Estimates, from a fitted model

For each compound: ML-estimated band-gap energy [eV]; ML-estimated mean atomic volume [Å³ per atom]; ML-estimated thermal conductivity [W/mK]; ML-estimated high-frequency permittivity
InSBr [Pnma], 3.0 26.9 1.7 4.89
FeTe$_{1.8}$S$_{0.2}$, 0.30 20.6 2.6 19.7
BaMo$_2$SeO$_9$, 3.1 14.31 1.5 4.33
Li$_2$NiS$_2$, 1.2 15.32 3.2 5.8
In32Pt6Se21, 0.8 24.8 2.1 12.4
K$_{0.21}$Cs$_{0.79}$Cl, 7.9 35.6 0.70 2.52
Te$_{0.8}$Ge$_{0.2}$O$_2$, 4.0 14.24 1.7 4.53
Tl$_2$PKS$_4$, 2.7 26.9 0.54 5.4
BaDy2Te4PdS, 0.75 29.3 0.8 9.1
Ba$_2$CrMnO$_6$ [No. 62], 1.1 13.57 2.0 5.4
NaGe2As3O12, 4.4 12.81 5.3 2.96
BiBr$_{0.2}$F$_{0.8}$, 0.77 23.1 10 7.5
Ce$_{1.85}$Nd$_{0.15}$Te$_3$, 1.0 33.0 0.78 10.5
Cs$_{0.06}$K$_{0.94}$AsSe$_2$, 1.8 30.5 0.9 5.6
Cd$_{0.15}$Ga$_{0.8}$Sb$_{0.85}$Te$_{0.2}$, 0.75 29.4 3.9 13.8
LiNbCdP2Se5, 1.6 23.7 1.2 7.7
CsZr1.04W0.96O6 [Fd-3m], 3.6 16.00 1.9 3.84
Cu$_2$ZnSn$_{0.7}$Si$_{0.3}$S$_4$ [No. 82], 1.8 19.38 2.8 6.9
Co2Te1.5Mo1.5O8, 2.7 13.97 1.7 4.54
Mn$_{0.95}$Co$_{0.05}$HC$_5$O$_5$, 3.2 13.39 3.1 2.85
Sr$_5$Ta$_2$H$_{12}$Cl$_6$O$_{13}$, 5.0 13.18 1.1 3.09
K$_2$FeAgCl$_6$, 1.8 25.4 0.8 3.59
Na$_2$In$_2$Si$_{0.96}$Ge$_{0.04}$S$_6$, 3.3 24.7 1.3 4.27
Pd$_{0.95}$Rh$_{0.05}$S$_2$, 0.80 19.09 29 12.4
CdBrI, 3.8 32.5 0.8 4.45
KPbN5O9, 3.1 13.87 1.1 3.11
Cu$_{0.06}$Ag$_{2.94}$B$_3$Se$_{10}$, 1.8 22.0 0.9 7.0
Rb$_4$Sn(PbBr$_4$)$_3$, 2.1 37.1 0.28 4.17
Na$_{0.37}$Cu$_{0.63}$In$_5$S$_8$ [No. 227], 1.7 22.5 1.6 6.6
Tb$_9$Pr$_5$Nb$_2$O$_{26}$, 3.8 14.22 1.3 4.32
Li0.96Zn0.05Ge1.95Ga0.04N3, 3.8 11.25 18 4.54
Ge$_{0.3}$Sn$_{0.7}$Sb$_2$Te$_4$, 0.36 31.4 0.63 46.1